Machine-learning estimates, not calculations

formula  method  remark  work of separation [J m⁻²]
orthorhombic LaRh(001) on top of hexagonal WC(10$\bar{1}$0)  estimated r²SCAN+rVV10  -  3.4
tetragonal Fe$_2$B(101) on top of cubic V$_3$Ge(111)  estimated r²SCAN+rVV10  -  4.5
rhombohedral RbLaO$_2$(0001) on top of cubic ZrO$_2$(111)  estimated r²SCAN+rVV10  -  0.4
orthorhombic Pd$_7$Se$_4$(010) on top of orthorhombic Cu$_3$Ge(100)  estimated r²SCAN+rVV10  -  2.2
hexagonal K$_3$Bi(0001) on top of InSe(0001) [P6$_3$/mmc]  estimated r²SCAN+rVV10  -  0.3
fcc Ag(110) on top of hexagonal Ti(0001)  estimated r²SCAN+rVV10  -  2.9
body-centered tetragonal In(101) on top of cubic CdF$_2$(111)  estimated r²SCAN+rVV10  this method failed a lab check: work of separation  0.5
tetragonal NbP(001) on top of cubic ScPd$_3$(110)  estimated r²SCAN+rVV10  -  3.9
Ce(001) on C(0001) (graphite structure)  estimated r²SCAN+rVV10  this method failed its lab check  0.8
L12 ScRh$_3$(100) on top of tetragonal CoGa$_3$(001)  estimated r²SCAN+rVV10  -  4.9
orthorhombic IrSi(010) on top of cubic CdSe(110)  estimated r²SCAN+rVV10  this method failed a lab check: work of separation  1.4
Pt(111)/CaZrO$_3$(001) stack  estimated r²SCAN+rVV10  this method failed a lab check: a work of adhesion's change between two substrates  1.4
rhombohedral Ti$_2$O$_3$(0001) on top of orthorhombic PdSi(101)  estimated r²SCAN+rVV10  -  2
trigonal MgI$_2$(0001) on top of rhombohedral BaSiF$_6$(10$\bar{1}$0)  estimated r²SCAN+rVV10  -  0.1
bcc Mo(100) on top of cubic BeSe(110)  estimated r²SCAN+rVV10  this method failed a lab check: work of separation  2
hexagonal Nd(0001) on top of cubic SrPd$_2$(111)  estimated r²SCAN+rVV10  -  1.9